Neural-network predictions for known or invented materials (not simulated directly)

C20H20CdP2O8 (space group P-1) | ML-r2SCAN+rVV10 | me* 6.5 m_e
InMg₂AgSe₄ (space group I4̄2m) | ML-DFT-r2SCAN | me* 0.182 m_e
RhCoZr₂Sb₂ (space group Pm) | ML-DFT-r2SCAN | me* 2.04 m_e
PtIrHfScSb₂ (space group I4̄m2) | ML-r2SCAN+rVV10 | me* 0.56 m_e
MoBe₂RbF₈ (space group R3̄) | ML-r2SCAN+U | me* 24.5 m_e
V₂BaO₆ (space group C2/m) | ML-DFT-r2SCAN | me* 5.5 m_e
Mn₄Ho₂Na₄Si₂S₁₅ (space group P1̄) | ML-DFT-r2SCAN | me* 4.3 m_e
ordered Cs₁.₅Na₀.₅ZnSn (space group Pm) | ML-DFT-r2SCAN | me* 0.80 m_e
UFr₂Cl₆ (space group Fm3̄m) | ML-r2SCAN+rVV10 | me* 12.1 m_e
Mn₃Sr₈O₁₁ (space group R3̄m) | ML-r2SCAN+U | me* 0.55 m_e
RhYTeO₆ (space group P3̄1c) | ML-DFT-r2SCAN | me* 3.5 m_e
PbK₂Te₂ (space group Cmc2₁) | ML-r2SCAN+rVV10 | me* 0.37 m_e
Sc₇CoCl₁₂ (space group R3̄) | ML-DFT-r2SCAN | me* 9.2 m_e
K₂Fe₂Si₂O₉ (space group P1̄) | ML-HSE06 with spin-orbit coupling where it matters, over all directions | me* 6.8 m_e
C₃H₁₀NBr (space group P2₁/m) | ML-r2SCAN+rVV10 | me* 0.85 m_e
GeSeBr₂ (space group Pnna) | ML-r2SCAN+rVV10 | me* 0.71 m_e
C₆H₁₂F₆O₈S₄Sr (space group C2/c) | ML-r2SCAN+rVV10 | me* 9.6 m_e
TiInSbO₆ (space group P3̄1c) | ML-DFT-r2SCAN | me* 0.64 m_e
CsInBa2F8 (space group P-1) | ML-DFT-r2SCAN | me* 0.72 m_e
Sc2BF9 (space group P-3m1) | ML-DFT-r2SCAN | me* 5.8 m_e
Li2SrGeTe4 (space group I-42m) | ML-r2SCAN+rVV10 | me* 0.30 m_e
KLu(CO3)2 (space group R-3) | ML-DFT-r2SCAN | me* 1.10 m_e
Ca₄Sr₃Br₁₄ (space group P2/m) | ML-r2SCAN+rVV10 | me* 0.59 m_e
Tl2CaNiF6 (space group P4/mmm) | ML-DFT-r2SCAN | me* 0.75 m_e